Estimated by a model fitted to DFT

cubic diamond (carbon), oxygen-copper pair ($\mathrm{O_{i}}$–$\mathrm{Cu_{i}}$) by estimated HSE06 hybrid DFT (remark: shallow levels aren't counted) => transition level above valence band (+1/-1) 2.83 eV
monoclinic hafnium oxide, tungsten-tellurium pair ($\mathrm{W_{Hf}}$–$\mathrm{Te_{O}}$) by ML-HSE06 hybrid DFT (remark: shallow levels aren't counted) => transition level above valence band (+6/+4) 0.94 eV
4H-silicon carbide, complex of substitutional vanadium on the silicon site and substitutional tin on the carbon site by estimated HSE06 hybrid DFT (remark: shallow levels aren't counted) => transition level above valence band (+1/0) 1.43 eV
alpha-quartz silica, zinc-germanium pair ($\mathrm{Zn_{Si}}$–$\mathrm{Ge_{Si}}$) by estimated HSE06 hybrid DFT (remark: shallow levels aren't counted) => transition level above valence band (+1/0) 0.51 eV